| Compound | Functional | Remark | Work per unit area to separate the interface without relaxation [J m⁻²] |
|---|---|---|---|
| Pt₃Ba/a-Al₂O₃ | ML-DFT (r2SCAN) | a learned potential made the glass | 1.24 |